Estimates for ideal, clean interfaces

With ML-predicted r²SCAN+rVV10, we obtain for P6/mmm FeSn(10-10) on P-3m1 SrZn2P2(0001) (remark: this method failed a lab check: work of separation) an ideal work of separation of 1.1 J m-2.
Calculations on CuCrO2(1-102) with a Fe(110) overlayer with ML-predicted r²SCAN+rVV10 (remark: this method failed a lab check: work of separation) yield an ideal work of separation of 1.9 J m-2.
With ML-predicted r²SCAN+rVV10, we obtain for YCrO3(001) with a Hf2Te(001) overlayer (remark: this method failed a lab check: work of separation) an ideal work of separation of 1.6 J m-2.
Calculations on V2B3(010) with a WP2(010) overlayer with ML-predicted r²SCAN+rVV10 yield an ideal work of separation of 3.4 J m-2.